Predictions of a model fitted to DFT for real and hypothetical materials (not calculations):

With ML-r2SCAN, we obtain for a neutral Mg vacancy in MgSnP2 in Pmc21 (Mg-rich) an unrelaxed formation energy E_f of 4.7 eV.
Calculations on a neutral missing S atom in Ho3ScS6 in P21/m, monoclinic (at the S-rich extreme) with ML-r2SCAN yield an unrelaxed formation energy E_f of 4.2 eV.